Estimated by a model fitted to DFT

Crystal; Case; Functional; Remark; (+3/+2) level relative to the valence band maximum [eV]
ferroelectric orthorhombic HfO2; As–Ti complex (As(Hf)–Ti(Hf)); surrogate HSE; shallow levels aren't counted; 0.37